1L BiOBr on a V(110) electrode; ML-r²SCAN+rVV10; unrelaxed work of separation: 1.1 J/m²